Calculated results with some random noise added

We ran approximate HSE06 on the P_Si-V_Ge complex in SiGe, ordered as zinc blende (the real alloy is random) (remark: P_Si–v_Ge(0) can rearrange into a lower defect; P_Si(+1) can rearrange into a lower defect; v_Ge(-1) can rearrange into a lower defect) and found that its charge-conserving binding energy for P_Si(+1) + v_Ge(-1) → P_Si–v_Ge(0) is 1.45 eV.

When the N_i-N_i pair in monoclinic HfO2 is calculated with approximate HSE06, the E(+4/+2) − E_VBM is 1.4 eV.

We ran approximate HSE06 on the 1NN complex of one Cu atom in place of a host Ga atom with C substituting for As in zinc-blende GaAs (space group F-43m) and found that its binding energy of the complex formed via C_As(-1) + Cu_Ga(-2) → C_As–Cu_Ga(-3) is -0.95 eV.

When Al on Ga's site next to Cd on Ga's site in wurtzite GaN (space group P63mc) is calculated with approximate HSE06, the thermodynamic charge transition level (0/-1) from the valence band is 0.38 eV.

We ran approximate HSE06 on the F_O-N_O complex in crystalline InGaZnO4, with Ga and Zn ordered in rows (remark: F_O–N_O(+4) may not be converged) and found that its +4/+3 level below the conduction band minimum is 2 eV.